{"formula": "Mn3Fe2RhAs3", "sg": "Amm2", "xc": "ML-r2SCAN", "plasma frequency [eV]": 2.55}